cubic CaO(100)/rhombohedral Ga$_7$Te$_{10}$(01$\bar{1}$2) heterojunction / ML-r2SCAN+rVV10 with HSE06 band edges / valence offset (film less substrate) -1.88 eV
I-42m Cu2HgSiTe4(001) on C2/c ZrMo2O8(001) / ML-r2SCAN+rVV10 with HSE06 band edges / valence offset (film less substrate) 3.91 eV
I4/mmm Th2N2Te(102) on I-42m Ag2ZnSnS4(001) / ML-r2SCAN+rVV10 with HSE06 band edges / valence offset (film less substrate) 0.86 eV
I4/mmm Rb2HgO2(001) on Pa-3 RuZr2(111) / ML-r2SCAN+rVV10 with HSE06 band edges / valence offset (film less substrate) -1.73 eV
cubic ZnSe(110)/rhombohedral Ga$_7$Te$_{10}$(01$\bar{1}$2) heterojunction / ML-r2SCAN+rVV10 with HSE06 band edges / valence offset (film less substrate) -0.86 eV
h-YInO$_3$(10$\bar{1}$0)/cubic BaSnO$_3$(100) heterojunction, fit 2 / ML-r2SCAN+rVV10 with HSE06 band edges / valence offset (film less substrate) 0.18 eV
monoclinic TaON(100)/spinel MgSc$_2$S$_4$(100) heterojunction / ML-r2SCAN+rVV10 with HSE06 band edges / valence offset (film less substrate) -0.80 eV
tetragonal CaHI(001)/orthorhombic Ag$_2$GeS$_3$(100) heterojunction, fit 2 / ML-r2SCAN+rVV10 with HSE06 band edges / valence offset (film less substrate) -0.66 eV
monoclinic Zn$_2$V$_2$O$_7$(110)/hexagonal CdSe(10$\bar{1}$0) heterojunction / ML-r2SCAN+rVV10 with HSE06 band edges / valence offset (film less substrate) -2.28 eV
Fm-3m PbSe(100) on R-3m Bi2Te2Se(0001) / ML-r2SCAN+rVV10 with HSE06 band edges / valence offset (film less substrate) 0.83 eV
R-3m Bi2Te3(0001) on P21/c Bi2O3(010) / ML-r2SCAN+rVV10 with HSE06 band edges / valence offset (film less substrate) 0.51 eV
I41/a BaWO4(101) on P-3m1 ZrS2(0001) / ML-r2SCAN+rVV10 with HSE06 band edges / valence offset (film less substrate) -0.02 eV
rhombohedral KPrS$_2$(0001)/rhombohedral RbHoS$_2$(0001) heterojunction / ML-r2SCAN+rVV10 with HSE06 band edges (remark: 4f levels left out) / valence offset (film less substrate) -0.05 eV
cubic Si(100)/rhombohedral InGaZnO$_4$(11$\bar{2}$0) heterojunction / ML-r2SCAN+rVV10 with HSE06 band edges / valence offset (film less substrate) 2.62 eV
tetragonal RuIn$_3$(101)/monoclinic SrSiO$_3$(11$\bar{1}$) heterojunction / ML-r2SCAN+rVV10 with HSE06 band edges / valence offset (film less substrate) 4.36 eV
4H-CdBr$_2$(0001) [4H polytype]/α-GaGeTe(0001) heterojunction / ML-r2SCAN+rVV10 with HSE06 band edges / valence offset (film less substrate) -3.21 eV
P63/mmc Al5C3N(0001) on P-3m1 MgI2(0001) / ML-r2SCAN+rVV10 with HSE06 band edges / valence offset (film less substrate) 2.11 eV
P63/mmc InGaO3(0001) on Fm-3m PbTe(110), fit 3 / ML-r2SCAN+rVV10 with HSE06 band edges / valence offset (film less substrate) -3.25 eV
rhombohedral Ca$_2$Pt$_3$O$_8$(0001)/tetragonal Ba$_2$CaWO$_6$(112) heterojunction / ML-r2SCAN+rVV10 with HSE06 band edges / valence offset (film less substrate) 1.28 eV
Pm-3m Sr3BiN(110) on F-43m GaSb(110) / ML-r2SCAN+rVV10 with HSE06 band edges / valence offset (film less substrate) 0.23 eV
orthorhombic YF$_3$(010)/α-Nd$_2$S$_3$(100) heterojunction / ML-r2SCAN+rVV10 with HSE06 band edges (remark: 4f levels left out) / valence offset (film less substrate) -4.98 eV
cubic LiI(100)/pyroxene-type BiGaO$_3$(001) heterojunction / ML-r2SCAN+rVV10 with HSE06 band edges / valence offset (film less substrate) 1.07 eV
orthorhombic Sc$_2$Te$_3$(001)/β-BaCu$_4$S$_3$(011) heterojunction / ML-r2SCAN+rVV10 with HSE06 band edges / valence offset (film less substrate) 0.46 eV
orthorhombic AlGaN$_2$(100) [wurtzite (11-20)]/tetragonal CuGaS$_2$(110) heterojunction / ML-r2SCAN+rVV10 with HSE06 band edges / valence offset (film less substrate) -1.28 eV
Cmcm Al2TiO5(010) on R-3m B6As(01-12) / ML-r2SCAN+rVV10 with HSE06 band edges / valence offset (film less substrate) -2.24 eV
tetragonal BaSrTi$_2$O$_6$(100) [perovskite (110)]/cuprite Cu$_2$O(110) heterojunction / ML-r2SCAN+rVV10 with HSE06 band edges / valence offset (film less substrate) -2.23 eV
orthorhombic SrCO$_3$(001)/orthorhombic Bi$_2$GeO$_5$(110) heterojunction, fit 2 / ML-r2SCAN+rVV10 with HSE06 band edges / valence offset (film less substrate) -0.51 eV
tetragonal BaCu$_2$O$_2$(001)/chalcopyrite-type CuPN$_2$(101) heterojunction / ML-r2SCAN+rVV10 with HSE06 band edges / valence offset (film less substrate) 0.18 eV
R-3c TeO3(01-12) on Ia-3 Y2O3(110) / ML-r2SCAN+rVV10 with HSE06 band edges / valence offset (film less substrate) -1.58 eV
trigonal Pr$_2$O$_3$(01$\bar{1}$1)/InSe(0001) [P6$_3$/mmc] heterojunction / ML-r2SCAN+rVV10 with HSE06 band edges (remark: 4f levels left out) / valence offset (film less substrate) -0.52 eV
monoclinic Y$_2$GeO$_5$(110)/cubic BaSnO$_3$(110) heterojunction / ML-r2SCAN+rVV10 with HSE06 band edges / valence offset (film less substrate) 0.03 eV
monoclinic PbTi$_3$O$_7$(001)/orthorhombic BaAu$_2$P$_4$(011) heterojunction / ML-r2SCAN+rVV10 with HSE06 band edges / valence offset (film less substrate) -2.37 eV